These calculated values have been blurred a little, so none is exact

Q: What does approximate HSE06 give for the V_O defect immediately neighbouring the W-on-Hf substitution in HfZrO4 (Pc) (an ordered alloy)?
A: The +1/0 level below the conduction band minimum is 1.45 eV.

Task: estimate the approximate HSE06 result for a N atom occupying an O site paired with Si in place of one Sc atom in bixbyite Sc2O3.
Answer: E_C − ε(+3/+2) 4.66 eV

Task: estimate the approximate HSE06 result for the F_O-N_O complex in monoclinic ZrO2 (P21/c) (remark: F_O–N_O(+5) may not be converged).
Answer: energy of the +5/+3 transition below the conduction band bottom 3.64 eV

Task: estimate the approximate HSE06 result for a Se vacancy in 2H-WSe2 (P63/mmc).
Answer: 0/-1 level below the conduction band minimum -0.34 eV